Calculated results with some random noise added

[approximate hybrid DFT (HSE06)] 4H-silicon carbide, complex of a native carbon interstitial and a chlorine atom occupying a carbon lattice site (remark: Cl_C–C_i(-1) has rearranged away from the named sites): binding energy (Fermi energy at the conduction band edge, positive = bound) = 2.87 eV
[approximate hybrid DFT (HSE06)] orthorhombic hafnia (HfO2) in Pca21, complex of a native oxygen interstitial and a titanium atom occupying a hafnium lattice site: binding energy ((Ti_Hf-O_i)²⁻ from Ti_Hf⁰ + O_i²⁻, positive = bound) = 0.21 eV
[approximate hybrid DFT (HSE06)] hexagonal boron nitride, complex of a nitrogen-on-boron antisite defect and a carbon atom occupying a boron lattice site (remark: the host may rearrange around N_B(-1)): binding energy ((C_B-N_B)⁻ from C_B⁰ + N_B⁻, positive = bound) = 1.51 eV
[approximate hybrid DFT (HSE06)] β-gallium(III) oxide, complex of a gallium vacancy and a titanium atom occupying a gallium lattice site (remark: v_Ga can rearrange into a lower defect): binding energy (neutral defects, positive = bound) = 3.09 eV
[approximate hybrid DFT (HSE06)] MgO in Fm-3m, Na on Mg's site next to Sc on Mg's site: binding energy ((Na_Mg-Sc_Mg)⁰ from Na_Mg⁻ + Sc_Mg⁺, positive = bound) = 0.74 eV
[approximate hybrid DFT (HSE06)] quartz (silicon dioxide) in P3221, complex of fluorine in an interstitial position and a boron atom occupying a silicon lattice site (remark: B_Si–F_i(0) can rearrange into a lower defect; B_Si–F_i can rearrange into a lower defect; F_i can rearrange into a lower defect): binding energy ((B_Si-F_i)⁰ from B_Si⁰ + F_i⁰, positive = bound) = 2.4 eV
[approximate hybrid DFT (HSE06)] α-aluminum oxide in R-3c, complex of a zirconium atom occupying an aluminum lattice site and a chlorine atom occupying an oxygen lattice site (remark: Cl_O–Zr_Al(-2) has rearranged away from the named sites; the host may rearrange around Cl_O–Zr_Al(-2); the host may rearrange around Cl_O(-1)): binding energy ((Cl_O-Zr_Al)²⁻ from Cl_O⁻ + Zr_Al⁻, positive = bound) = 1.36 eV
[approximate hybrid DFT (HSE06)] wurtzite gallium(III) nitride, complex of a manganese atom occupying a gallium lattice site and an arsenic atom occupying a nitrogen lattice site: binding energy (neutral defects, positive = bound) = 0.69 eV